ML estimates for materials that may not exist (not first-principles results):

compound & symmetry & system & functional & ΔE$_{f}$ [eV] \\
\hline
Zr3CSe3 & P21/m & neutral Se vacancy, Se-rich & ML-DFT-r2SCAN & 3.38 \\
ZrFe$_{4}$Be$_{8}$ intermetallic & I4/mmm & neutral Zr vacancy, in the zirconium-rich limit & ML-DFT-r2SCAN & 4.35 \\
yttrium palladium germanide (YPd$_{2}$Ge$_{2}$) & I4/mmm & neutral Ge vacancy, in the germanium-rich limit & ML-DFT-r2SCAN & 1.89 \\
CuAu-ordered copper indium diselenide & - & neutral Se vacancy, in the selenium-rich limit & ML-DFT-r2SCAN & 2.38 \\
cesium calcium selenide (Cs$_{2}$Ca$_{3}$Se$_{4}$) & Fmmm & neutral Se vacancy, in the selenium-rich limit & ML-DFT-r2SCAN & 4.75 \\
Mn2Ti7N9 & Fm-3m & neutral N vacancy, N-rich & ML-DFT-r2SCAN & 0.95 \\
calcium iron boride (CaFe$_{2}$B$_{4}$) & Immm & neutral Ca vacancy, in the calcium-rich limit & ML-DFT-r2SCAN & 3.34 \\
barium copper sulfide (BaCu$_{2}$S$_{2}$) & Pnma & neutral Ba vacancy, in the barium-rich limit & ML-DFT-r2SCAN & 4.40 \\
lithium bismuth selenide (Li$_{7}$BiSe$_{2}$) & Pnma & neutral Se vacancy, in the selenium-rich limit & ML-r2SCAN+rVV10 & 4.88 \\
gold copper tungsten telluride (AuCuWTe$_{4}$) & I222 & neutral Cu vacancy, in the copper-rich limit & ML-r2SCAN+rVV10 & 0.85 \\
LiLa$_{3}$SiS$_{7}$ & P6$_{3}$ & neutral S vacancy, in the sulfur-rich limit & ML-HSE06+D3 & 3.30 \\
cesium cerium thulium telluride (Cs$_{3}$CeTm$_{2}$Te$_{6}$) & C2/m & neutral Te vacancy, in the tellurium-rich limit & ML-r2SCAN+rVV10 & 4.35 \\
potassium barium ruthenium oxide (KBa$_{3}$RuO$_{6}$) & R$\bar{3}$c & neutral O vacancy, in the oxygen-rich limit & ML-DFT-r2SCAN & 4.28 \\
Ba$_{12}$Th$_{2}$BiPt$_{9}$Au$_{5}$ & P1 & neutral Th vacancy, in the thorium-rich limit & ML-DFT-r2SCAN & 3.30 \\
strontium titanium vanadium oxide (SrTiV$_{2}$O$_{8}$) & C2/c & neutral Sr vacancy, in the strontium-rich limit & ML-DFT-r2SCAN & 11.26 \\
Nb$_{12}$Cr$_{3}$GaTe$_{18}$Se$_{6}$ & P2$_{1}$/m & neutral Cr vacancy, in the chromium-rich limit & ML-DFT-r2SCAN & 0.87 \\
Sc$_{3}$In(PO$_{4}$)$_{4}$ & P$\bar{4}$m2 & neutral O vacancy, in the oxygen-rich limit & ML-DFT-r2SCAN & 4.46 \\
copper palladium tin sulfide (Cu$_{2}$PdSnS$_{4}$) & I$\bar{4}$2m & neutral S vacancy, in the sulfur-rich limit & ML-DFT-r2SCAN & 1.42 \\
Ca$_{2}$SiO$_{4}$ (dicalcium silicate) & P2$_{1}$/m & neutral O vacancy, in the oxygen-rich limit & ML-DFT-HSE06 & 5.91 \\
ScNbC2 & P4/mmm & neutral C vacancy, C-rich & ML-DFT-r2SCAN & 0.16 \\
barium gallium selenide (Ba$_{2}$Ga$_{2}$Se$_{5}$) & C2/c & neutral Se vacancy, in the selenium-rich limit & ML-r2SCAN+rVV10 & 2.26 \\
Al$_{4}$SiN$_{4}$ & I4/m & neutral N vacancy, in the nitrogen-rich limit & ML-DFT-r2SCAN & 4.11 \\
ordered VSn$_{0.25}$Si$_{1.75}$ & P$\bar{1}$ & neutral Sn vacancy, in the tin-rich limit & ML-DFT-r2SCAN & 0.55 \\
rubidium copper beryllium telluride (RbCuBeTe$_{2}$) & Pc & neutral Be vacancy, in the beryllium-rich limit & ML-r2SCAN+rVV10 & 0.91 \\
Be$_{3}$AlAsTe$_{3}$ & R3m & neutral Te vacancy, in the tellurium-rich limit & ML-DFT-r2SCAN & 4.04 \\
cesium cerium holmium telluride (Cs$_{3}$CeHo$_{2}$Te$_{6}$) & C2/m & neutral Te vacancy, in the tellurium-rich limit & ML-r2SCAN+rVV10 & 4.38 \\
Pr$_{2}$Ti$_{3}$O$_{8}$Cl$_{2}$ & P1 & neutral O vacancy, in the oxygen-rich limit & ML-DFT-r2SCAN & 5.47 \\
Ba2LaCr3Ga9 & P21 & neutral Ga vacancy, Ga-rich & ML-DFT-r2SCAN & 1.10 \\
sodium copper uranium telluride (NaCuUTe$_{3}$) & Cmcm & neutral Na vacancy, in the sodium-rich limit & ML-r2SCAN+rVV10 & 2.10 \\
SnTe$_{2}$ (tin ditelluride) & P$\bar{3}$m1 & neutral Sn vacancy, in the tin-rich limit & ML-r2SCAN+rVV10 & 1.80 \\
silver zinc aluminum telluride (AgZnAlTe$_{3}$) & I$\bar{4}$2d & neutral Te vacancy, in the tellurium-rich limit & ML-r2SCAN+rVV10 & 2.65 \\
magnesium beryllium zinc telluride (Mg$_{3}$Be$_{7}$Zn$_{2}$Te$_{12}$) & C2 & neutral Te vacancy, in the tellurium-rich limit & ML-DFT-r2SCAN & 3.64 \\